# Output of a DFT surrogate (not calculations)

When Y₆Ti₉Cd₉B₄Ir₆ (space group Cmcm) is calculated with ML-r²SCAN, the energy of the lowest non-ferromagnetic order relative to the ferromagnetic state is -1 meV per magnetic atom.

When Ac2Hf9Mn6Ga6Pt5 (space group R3) is calculated with ML-r²SCAN, the magnetic transition temperature (MFA) is 621 K.